Formula & Space group & System & Functional & Remark & Result \\
\hline
Cu₂Mn₄BaCsAs₅ & I4mm, no. 107 & - & ML-r2SCAN meta-GGA & - & Fermi-level spin polarization magnitude 0 % \\
Mn₃La₃Sb₄S₁₄ & P31m, no. 157 & - & ML-r²SCAN with spin–orbit coupling & - & VB spin-splitting coefficient α 0.084 eV Å \\
Sc₃C₄ & P4/mnc, no. 128 & - & ML-revTPSS & - & V/N 12 A^3/atom \\
chalcopyrite CdSiSb₂ & - & boron-on-silicon substitution & ML-r²SCAN+rVV10 with HSE06 band edges & further charges may be stable & (0/−) defect level below the bottom of the conduction band 0.9 eV \\
LaAuO₂ & P6₃/mmc, no. 194 & - & ML-r2SCAN meta-GGA & - & 33 component of the elastic stiffness tensor in Voigt notation 231 GPa \\
Ta₅Si₃ contact on O-terminated diamond (111) & - & - & ML-r²SCAN with HSE06 band edges & this method failed a lab check & φBp 2.0 eV \\
Ni₁₅ReEr₂B₁₂ & Pmmn, no. 59 & - & ML-r2SCAN meta-GGA & - & reflectivity at 550 nm 52 % \\
Ni₃Fe₄V₂Nb₅Sc₁₅ & P6̄2m, no. 189 & - & ML-r2SCAN meta-GGA & - & energy of the lowest non-ferromagnetic order relative to the ferromagnetic state -46 meV per magnetic atom \\
LiAc2RuC6 & C2/c & - & ML-r2SCAN meta-GGA & - & largest local spin moment inside an integration sphere 0.2 μ_B \\
PdSn₆La₆Li & Cmmm, no. 65 & - & ML-r2SCAN meta-GGA & - & longitudinal wave velocity 3.8 km/s \\
Na₃K₂RbBr₆ & C2/m, no. 12 & - & ML-r²SCAN+rVV10 shifted to the HSE06 gap & - & long-wavelength birefringence 0.003 \\
C16H14N2O3S & P-1 & - & ML-r²SCAN shifted to the HSE06 gap & - & Abbe number 14 \\